Machine-learning estimates, not calculations

Crystal  Case  Method  Remark  Result
θ-Al2O3  Be_Al-Ti_Al pair  ML-HSE06  -  binding energy (positive if they attract) (Be_Al(-1) + Ti_Al(+1) → Be_Al–Ti_Al(0)) 0.73 eV
4H-SiC  Sb on the C sublattice and a single Mg atom replacing Si side by side  ML-estimated HSE06  shallow levels aren't counted  ε(+1/0) above the valence band maximum 0.84 eV
monoclinic HfO2  nearest-neighbour configuration of Re substituting for Hf and the Cu_i defect  ML-predicted HSE06  shallow levels aren't counted  location of ε(+3/+2) above the valence band edge 2.31 eV
c-Si  substitutional tellurium impurity next to an interstitial vanadium atom  ML-estimated HSE  shallow levels aren't counted  E_CBM - E(+1/0) 0.09 eV